Crystal	Method	Shortest interatomic distance across the interface [Å]
FeAl$_{6}$(001)/t-HfO$_{2}$(001) junction	ML-r2SCAN+rVV10	1.82
Pm-3n W(100) on P63mc AlN(11-20)	ML-r2SCAN+rVV10	2.03
Zr(10$\bar{1}$0)/FeCo(110) junction	ML-r2SCAN+rVV10	2.50
Ta$_{2}$N(10$\bar{1}$0)/cubic HfO$_{2}$(111) junction	ML-r2SCAN+rVV10	2.03
Pd$_{3}$S(001)/Lu$_{2}$O$_{3}$(100) junction	ML-r2SCAN+rVV10	2.03
TiO(201)/K$_{2}$Se$_{3}$(010) junction	ML-r2SCAN+rVV10	2.45
I4/mmm Ba2ZrS4(001) on Cmcm InI(010)	ML-r2SCAN+rVV10	2.83
Pm-3m CsBr(110) on Fd-3m LuRh2(111)	ML-r2SCAN+rVV10	2.67
CsF(100)/LaMg(110) junction	ML-r2SCAN+rVV10	2.20
P42/mnm MgF2(110) on Ia-3 La2O3(110)	ML-r2SCAN+rVV10	1.95
P42/mnm TaO2(100) on P42/nmc HfO2(001)	ML-r2SCAN+rVV10	1.97
ZrS$_{2}$(0001)/BaCu$_{2}$O$_{2}$(112) junction	ML-r2SCAN+rVV10	2.22
Pm-3m LaMg(111) on C2/c Ta2O5(100)	ML-r2SCAN+rVV10	2.18
P6222 NbSi2(0001) on P3121 Te(10-10)	ML-r2SCAN+rVV10	2.56
R-3m RbYS2(10-14) on R-3m MoB2(10-11)	ML-r2SCAN+rVV10	2.14
Ag$_{2}$F(10$\bar{1}$0)/Se(10$\bar{1}$0) junction	ML-r2SCAN+rVV10	2.52
P4/mbm Mo3B2(100) on Fm-3m CsF(100)	ML-r2SCAN+rVV10	2.16
LaPb$_{3}$(111)/YFeO$_{3}$(110) junction	ML-r2SCAN+rVV10	2.27
HgIn(01$\bar{1}$2)/tetragonal BaTiO$_{3}$(100) junction	ML-r2SCAN+rVV10	2.33
PtCoO$_{2}$(01$\bar{1}$2)/TaON(100) junction	ML-r2SCAN+rVV10	1.86
Hf$_{3}$Si$_{2}$(110)/InAs(110) junction	ML-r2SCAN+rVV10	2.54
NbIr$_{3}$(111)/InP(111)A junction, coincidence cell 2	ML-r2SCAN+rVV10	2.33
V$_{3}$B$_{4}$(001)/LaSF(001) junction	ML-r2SCAN+rVV10	2.30
ScAl$_{3}$C$_{3}$(10$\bar{1}$2)/BaZnO$_{2}$(0001) junction	ML-r2SCAN+rVV10	1.81